Crystal  Space group  Case  Functional  Remark  Result
Dy4Y3Fe8BiO24  P-1  -  ML-r²SCAN  4f levels left out  r²SCAN energy gap without spin-orbit interaction 1.60 eV
Ga(BF4)2  C2/c  absolute temperature 300 K  ML-r2SCAN+U  -  90% quantile of the κ_L-weighted phonon frequency distribution 326 cm⁻¹
HfZr2Pt4Sb4  I-42m  -  ML-r2SCAN with spin–orbit coupling  -  magnitude of the valence-band spin splitting 3.05 meV
Cs21VO40F4  P1  -  ML-r2SCAN+U shifted to the HSE06 gap  -  direct absorption coefficient at 589 nm 0.0 per μm